The following values are all machine-learning estimates of the named functional's results, rather than calculations or measurements. Some random noise has been added.

For one Cr atom in an interstitial position at the Ge(001) face beneath a layer of TiSi2 (remark: an idealized interface), the interfacial segregation energy expected from surrogate r2SCAN is about -3.3 eV.
In surrogate r2SCAN, the interfacial dopant segregation energy associated with interstitial S at the Cu (fcc)/Si(001) interface (remark: an idealized interface) is -2.05 eV.
If surrogate r2SCAN is used for an interface between HfGe and Si(110) containing a substitutional Sb atom (remark: an idealized interface), the resulting bulk-to-interface transfer energy (dopant energy at the best interface site minus that in the semiconductor) is about -0.9 eV.
We report the surrogate r2SCAN segregation energy per dopant atom for Al on a host lattice site sitting between the Rh film and the Ge(001) surface (remark: an idealized interface) as about -1.1 eV.
In surrogate r2SCAN, the segregation energy per atom (most stable interface position minus a position inside the semiconductor) associated with N substituting for Si at the junction of VIr and Si(001) (remark: an idealized interface) is -3.58 eV.
For reference, the surrogate r2SCAN dopant segregation energy for the P-on-Si substitution at the boundary between Si(001) and a film of Zr5Te4 (relaxed from COD 8101423) (remark: an idealized interface) is -2.4 eV.
The surrogate r2SCAN data give the segregation energy (dopant energy at the best interface site minus that inside the semiconductor) for Se substituting for Ge at the junction of Y3Si5 (AlB2 type with ordered vacancies) and Ge(001) (remark: an idealized interface) as about -3.73 eV.
When the Ru (hcp)/Ge(111) interface with substitutional N (remark: an idealized interface) is treated with surrogate r2SCAN, the interfacial segregation energy is about -1.99 eV.
This section concerns Ge substituting for Si at the buried interface of WGe2-covered Si(111) (remark: an idealized interface), whose interface segregation energy in surrogate r2SCAN is 0.2 eV.
Turning to one Se atom in place of a host Si atom in the interfacial region of Gd/Si(001) (remark: an idealized interface), the surrogate r2SCAN segregation energy (energy change on moving the dopant from inside the semiconductor to its most stable interface site) amounts to -5.02 eV.
[surrogate r2SCAN] The dopant segregation energy (best interface site relative to the semiconductor interior, negative if the interface is preferred) for the Ti interstitial at the plane of contact between amorphous Si0.9Ge0.1O2 and Si(001) (remark: an idealized interface; a learned potential made the glass) is -1.1 eV.
This section concerns a single W interstitial at the plane of contact between Zn and Si(001) (remark: an idealized interface), whose energy of segregation (dopant at the optimal interface site minus dopant in the semiconductor) in surrogate r2SCAN is -1.6 eV.
For the VSi2/Ge(001) heterointerface hosting an interstitial Pt atom (remark: an idealized interface), the interfacial segregation energy at the surrogate r2SCAN level of theory is -2.91 eV.
Property: interface segregation energy (lowest-energy interface site minus semiconductor bulk site); system: the Zn interstitial in the interfacial region of NiSi (MnP type)/Ge(110) (remark: an idealized interface); surrogate r2SCAN value: about -2.7 eV.
Here the bulk-to-interface transfer energy (dopant energy at the best interface site minus that in the semiconductor) for the B_Si substitutional defect at the interface of Ta2AlC (MAX phase) on Si(001) (remark: an idealized interface) is given by surrogate r2SCAN as -1.1 eV.
